Neural-network predictions for materials that may not exist (not first-principles results)

Within ML-r²SCAN+rVV10, tetragonal ZrH2 (101) on a cubic AlP (110) substrate, lattice match 2 (remark: this method failed a lab check) is found to have an ideal work of separation of 1.36 J m-2. tetragonal Cu2CdSnS4 (001) on a cubic ZrO2 (111) substrate was studied in ML-r²SCAN+rVV10 (remark: this method failed a lab check), where its ideal work of separation equals 0.53 J m-2. Within ML-r²SCAN+rVV10, tetragonal Pb2ZrTiO6 (110) [perovskite (100)] on an orthorhombic Ag2BaSnSe4 (100) substrate, lattice match 2 (remark: this method failed a lab check) is found to have an ideal work of separation of 0.48 J m-2. rhombohedral CaPtF6 (01-12) on a rhombohedral BaTiO3 (11-20) substrate was studied in ML-r²SCAN+rVV10 (remark: this method failed a lab check), where its ideal work of separation equals 0.97 J m-2. I4/mmm Ba2ZrS4(110) on I-42d AgAlSe2(101) was studied in ML-r²SCAN+rVV10 (remark: this method failed a lab check), where its ideal work of separation equals 0.71 J m-2. R-3m MgB9N(0001) on Pbcn FeAl3Si2(110), fit 2 was studied in ML-r²SCAN+rVV10 (remark: this method failed a lab check), where its ideal work of separation equals 2.84 J m-2. α-Al (100) on a cubic PbS (110) substrate was studied in ML-r²SCAN+rVV10 (remark: this method failed a lab check), where its ideal work of separation equals 0.83 J m-2. Within ML-r²SCAN+rVV10, cubic Si (111) on a hexagonal WC (10-11) substrate, lattice match 3 (remark: this method failed a lab check) is found to have an ideal work of separation of 3.60 J m-2.